Calculated results with some random noise added

Calculations on interstitial Ga and Fe substituting for Ga on neighbouring sites in wurtzite GaN in P63mc with approximate HSE06 (remark: Fe_Ga–Ga_i(+1) has rearranged away from the named sites) yield a charge-conserving binding energy for Fe_Ga(0) + Ga_i(+1) → Fe_Ga–Ga_i(+1) of 3.5 eV.